Estimated by a model fitted to DFT

According to ML-predicted r2SCAN+rVV10, F-43m ZnS(111)B on P-3m1 CaCd2As2(0001) has an ideal work of separation (W_sep) of 0.7 J/m2.

According to ML-predicted r2SCAN+rVV10, Im-3m W(111) on Fm-3m HfO2(110) (remark: this method failed a lab check: work of separation) has an ideal work of separation (W_sep) of 2 J/m2.

At the ML-predicted r2SCAN+rVV10 level, MgB2 (10−11) covered by Li (110) (remark: this method has passed no lab check, and failed one on pairs that react) shows a separation work of 1.8 J/m2.

According to ML-predicted r2SCAN+rVV10, the Ta2C (0001)/Si (100) interface (remark: this method failed a lab check: work of separation) has an ideal work of separation (W_sep) of 4 J/m2.

At the ML-predicted r2SCAN+rVV10 level, Ta-terminated Ta2AlC (0001) covered by Y (0001) (remark: this method has passed no lab check, and failed one on pairs that react) shows a separation work of 3.4 J/m2.

At the ML-predicted r2SCAN+rVV10 level, P63/mmc Mg(0001) on I4/mmm Mn3Ga(001) shows an ideal work of separation (W_sep) of 2.2 J/m2.

At the ML-predicted r2SCAN+rVV10 level, the TaMoN (001)/SrTiO3 (100) interface (remark: this method failed a lab check: work of separation) shows an ideal work of separation (W_sep) of 1.6 J/m2.

According to ML-predicted r2SCAN+rVV10, I4/mmm WSi2(001) on P63/mcm Zr5Ge3(10-10) has an ideal work of separation (W_sep) of 4.2 J/m2.

At the ML-predicted r2SCAN+rVV10 level, I4/mmm MoSi2(101) on P63/mmc Zn(0001) shows an ideal work of separation (W_sep) of 1.9 J/m2.

According to ML-predicted r2SCAN+rVV10, I4/m Zr5Te4(110) on Pm-3m KTaO3(110) (remark: this method failed a lab check: work of separation) has an ideal work of separation (W_sep) of 1 J/m2.

At the ML-predicted r2SCAN+rVV10 level, the SmRh (111)/TaB2 (10-11) interface shows an ideal work of separation (W_sep) of 3.2 J/m2.

According to ML-predicted r2SCAN+rVV10, the Li (110)/Ta3Al2C (100) interface has an ideal work of separation (W_sep) of 2.5 J/m2.

At the ML-predicted r2SCAN+rVV10 level, the CoAl (110)/BaSiF6 (11-20) interface (remark: this method failed a lab check: work of separation) shows an ideal work of separation (W_sep) of 0.4 J/m2.

At the ML-predicted r2SCAN+rVV10 level, the RbDyS2 (0001)/K2PdCl4 (100) interface shows an ideal work of separation (W_sep) of 0.7 J/m2.

According to ML-predicted r2SCAN+rVV10, the K (110)/InSe (0001) [P63/mmc] interface (remark: this method failed a lab check: work of separation) has an ideal work of separation (W_sep) of 0.7 J/m2.

At the ML-predicted r2SCAN+rVV10 level, Pm-3m YPd3(100) on Pm-3m K3AuO(110) (remark: this method failed a lab check: work of separation) shows an ideal work of separation (W_sep) of 0.9 J/m2.

According to ML-predicted r2SCAN+rVV10, Pm-3m ThTe(111) on Fm-3m LaTe(100) has an ideal work of separation (W_sep) of 1.2 J/m2.

At the ML-predicted r2SCAN+rVV10 level, Fd-3m LaPt2(100) on P63mc InN(10-10) (remark: this method failed a lab check: work of separation) shows an ideal work of separation (W_sep) of 2.9 J/m2.

According to ML-predicted r2SCAN+rVV10, P4/nmm TaMoN(001) on F-43m GaSb(110) (remark: this method failed a lab check: work of separation) has an ideal work of separation (W_sep) of 0.9 J/m2.

According to ML-predicted r2SCAN+rVV10, the monoclinic MoTe2 (001)/InOF (011) interface (remark: this method failed a lab check: work of separation) has an ideal work of separation (W_sep) of 0.4 J/m2.

At the ML-predicted r2SCAN+rVV10 level, the TlBiS2 (0001)/Li2O (111) interface shows an ideal work of separation (W_sep) of 0.2 J/m2.

According to ML-predicted r2SCAN+rVV10, the TaRu (111)/YPt2 (110) interface has an ideal work of separation (W_sep) of 4.3 J/m2.

At the ML-predicted r2SCAN+rVV10 level, the SmRh (110)/Ca4Sb2O (001) interface (remark: this method failed a lab check: work of separation) shows an ideal work of separation (W_sep) of 1.1 J/m2.

At the ML-predicted r2SCAN+rVV10 level, the NdGa2 (0001)/NdCd (110) interface shows an ideal work of separation (W_sep) of 2.2 J/m2.